Zr4Pt (I4/m) by ML-r2SCAN => unscreened plasma frequency 3.89 eV
cubic Fe12SnGeAu4 (Fm-3m, #225) by ML-r2SCAN => unscreened plasma frequency 4.74 eV